Estimated by a model fitted to DFT

| Formula | Theory | Work of separation [J/m²] |
|---|---|---|
| R-3m Sr2NBr(10-14) on F-43m CdS(110) | estimated r2SCAN+rVV10 | 0.89 |